Machine-learning estimates, not calculations

With surrogate HSE06, we obtain for one Mg atom in place of a host Hf atom adjacent to the O interstitial in monoclinic HfO2 (remark: shallow levels aren't counted) a thermodynamic -2/-4 level above the valence band of 3.04 eV.